Predictions of a model fitted to DFT (not calculations).

Compound  Method  Remark  n-type Schottky barrier [eV]
Pnma platinum monogermanide (101) on a Fm3̄m potassium sulfide (111) substrate  ML-r2SCAN+rVV10 with HSE06 band edges  this method failed a lab check  1.38
P6̄2m tantalum nitride (101̄0) on a Cmce iron disilicide (110) substrate  ML-r2SCAN+rVV10 with HSE06 band edges  this method failed a lab check  1.03
Fm3̄m LaMg₃ (100) on a P4/nmm Ba₂OTe (001) substrate  ML-r2SCAN+rVV10 with HSE06 band edges  this method failed a lab check  0.06
P6/mmm SrAg₅ (0001) on a P4₂/mbc selenium dioxide (100) substrate  ML-r2SCAN+rVV10 with HSE06 band edges  this method failed a lab check  1.68
P4₂/mnm chromium dioxide (110) on a Pa3̄ platinum diphosphide (100) substrate  ML-r2SCAN+rVV10 with HSE06 band edges  this method failed a lab check  1.19
Immm Ti₃B₄ (001) on a R3̄ antimony triiodide (0001) substrate  ML-r2SCAN+rVV10 with HSE06 band edges  this method failed a lab check  0.37
Pmmn RuB2(110) on C2/c Ba2ZnO3(001)  ML-r2SCAN+rVV10 with HSE06 band edges  this method failed a lab check  1.66
Pbcn ditungsten carbide (010) on a P6₃mc aluminum nitride (101̄0) substrate  ML-r2SCAN+rVV10 with HSE06 band edges  this method failed a lab check  2.55
Im3̄m sodium (100) on a R3̄m RbYS₂ (0001) substrate  ML-r2SCAN+rVV10 with HSE06 band edges  this method failed a lab check  1.94
Pm3̄m CuAu₃ (111) on a Pmc2₁ AlGaN₂ (010) [wurtzite (10-10)] substrate, lattice match 3  ML-r2SCAN+rVV10 with HSE06 band edges  this method failed a lab check  2.31
P6̄2m tantalum nitride (101̄1) on a R3̄m yttrium oxyfluoride (0001) substrate  ML-r2SCAN+rVV10 with HSE06 band edges  this method failed a lab check  2.25
Pbcn dimolybdenum carbide (101) on a P4/nmm lanthanum copper oxyselenide (101) substrate  ML-r2SCAN+rVV10 with HSE06 band edges  this method failed a lab check  1.34
Fm3̄m Co₂MnSi (110) on an I4₁/amd terbium vanadate (110) substrate  ML-r2SCAN+rVV10 with HSE06 band edges  this method failed a lab check; 4f levels left out  0.53
P4₂/mnm iridium oxide (101) on a P6̄2m SrP (101̄0) substrate  ML-r2SCAN+rVV10 with HSE06 band edges  this method failed a lab check  0.71
Fm3̄m palladium (100) on a Pa3̄ zinc diselenide (110) substrate, lattice match 4  ML-r2SCAN+rVV10 with HSE06 band edges  this method failed a lab check  1.17
Imm2 Cu₂SnTe₃ (010) on a F4̄3m zinc selenide (110) substrate  ML-r2SCAN+rVV10 with HSE06 band edges  this method failed a lab check  1.02
Fm-3m Ir(111) on P63/mmc SrAgP(10-10), fit 2  ML-r2SCAN+rVV10 with HSE06 band edges  this method failed a lab check  1.12
I4/mmm indium (101) on an I4₁/amd terbium arsenate (100) substrate  ML-r2SCAN+rVV10 with HSE06 band edges  this method failed a lab check; 4f levels left out  1.22
P3̄1c Ti₆O (0001) on a Fm3̄m strontium selenide (100) substrate  ML-r2SCAN+rVV10 with HSE06 band edges  this method failed a lab check  0.09
Fm-3m Al(111) on Pca21 ZrO2(210)  ML-r2SCAN+rVV10 with HSE06 band edges  this method failed a lab check  1.19
P4₂/mnm ruthenium dioxide (100) on a P6/mmm lithium nitride (101̄0) substrate  ML-r2SCAN+rVV10 with HSE06 band edges  this method failed a lab check  1.39
Pm3̄m ScPd₃ (100) on a Pnna GeAsSe (001) substrate  ML-r2SCAN+rVV10 with HSE06 band edges  this method failed a lab check  1.15
P6/mmm magnesium diboride (101̄0) on a Pm3̄m barium zirconate (100) substrate, lattice match 2  ML-r2SCAN+rVV10 with HSE06 band edges  this method failed a lab check  1.12
P4/mmm iron platinum (001) on a P2/c magnesium tungstate (010) substrate  ML-r2SCAN+rVV10 with HSE06 band edges  this method failed a lab check  0.46